Machine-learning estimates, not calculations

At the surrogate r²SCAN+rVV10 level, a trigonal AgScSe₂(0001)/hexagonal CuScO₂(101̄0) stack shows a work of separation of 0.6 J/m².
According to surrogate r²SCAN+rVV10, a tetragonal WSi₂(001)/B1 LiF(100) stack (remark: this method failed a lab check: work of separation) has a work of separation of 0.2 J/m².
At the surrogate r²SCAN+rVV10 level, a D03 LaMg₃(111)/cubic MgAg(111) stack shows a work of separation of 2.1 J/m².
According to surrogate r²SCAN+rVV10, an orthorhombic Cu₃Sn(100)/cubic Ge(111) stack (remark: this method failed a lab check: work of separation) has a work of separation of 1.7 J/m².
At the surrogate r²SCAN+rVV10 level, Sr(001) on YAlO3(001) (orthorhombic perovskite structure) (remark: this method failed a lab check: a work of adhesion's change between two substrates) shows a work of separation of 0.9 J/m².
According to surrogate r²SCAN+rVV10, an orthorhombic InPO₄(011)/cubic CuCl(100) stack has a work of separation of 0.9 J/m².
According to surrogate r²SCAN+rVV10, a cubic perovskite KMgH₃(110)/monoclinic Gd₃BiO₃(100) stack has a work of separation of 1.3 J/m².
At the surrogate r²SCAN+rVV10 level, P63/mmc Hf2S(10-12) on Fm-3m Ag(111) shows a work of separation of 2.6 J/m².
At the surrogate r²SCAN+rVV10 level, Fm-3m LiF(100) on Pm-3m CsCl(110) shows a work of separation of 0.3 J/m².
According to surrogate r²SCAN+rVV10, Fm-3m Pb(111) on P-3m1 NiTe2(0001) has a work of separation of 0.8 J/m².
According to surrogate r²SCAN+rVV10, a face-centered cubic Au(111)/CrB-type NiB(110) stack has a work of separation of 2.6 J/m².
According to surrogate r²SCAN+rVV10, a cubic TlBr(110)/tetragonal SnO₂(100) stack has a work of separation of 0.5 J/m².
According to surrogate r²SCAN+rVV10, a β-Co(111)/cubic YSb(100) stack has a work of separation of 2.4 J/m².
According to surrogate r²SCAN+rVV10, R-3 Ba2BiSbO6(01-12) on Cmce Ba2PdF6(100) has a work of separation of 1 J/m².
At the surrogate r²SCAN+rVV10 level, P-3m1 NiTe2(0001) on C2/m Y2Si2O7(110) (remark: this method failed a lab check: work of separation) shows a work of separation of 0.4 J/m².
At the surrogate r²SCAN+rVV10 level, a trigonal Ta₂C(0001)/skutterudite IrSb₃(110) stack (remark: this method failed a lab check: work of separation) shows a work of separation of 3.1 J/m².
According to surrogate r²SCAN+rVV10, a rhombohedral LiPb(112̄0)/hexagonal ScB₂(101̄1) stack has a work of separation of 1.7 J/m².
According to surrogate r²SCAN+rVV10, Sr(111) on top of HfC(110) (rock salt structure) (remark: this method has passed no lab check, and failed one on pairs that react) has a work of separation of 2.7 J/m².
According to surrogate r²SCAN+rVV10, a trigonal TiSe₂(0001)/body-centered cubic Mo(111) stack has a work of separation of 2.1 J/m².
According to surrogate r²SCAN+rVV10, a tetragonal Ba₂ZrO₄(001)/tetragonal Pb₂ZrTiO₆(110) [perovskite (100)] stack has a work of separation of 2.7 J/m².
According to surrogate r²SCAN+rVV10, a TiAl3-type NbGa₃(112)/orthorhombic SnWO₄(010) stack (remark: this method failed a lab check: work of separation) has a work of separation of 1.1 J/m².
According to surrogate r²SCAN+rVV10, a NaCl-type InTe(111)/trigonal Pd₃P₂S₈(0001) stack (remark: this method failed a lab check: work of separation) has a work of separation of 0.3 J/m².
According to surrogate r²SCAN+rVV10, P6/mmm HfB2(10-11) on Fd-3m ZnRh2O4(110) (remark: this method failed a lab check: work of separation) has a work of separation of 4.1 J/m².
According to surrogate r²SCAN+rVV10, a cubic V₃Sn(100)/cubic AuZn(100) stack has a work of separation of 3 J/m².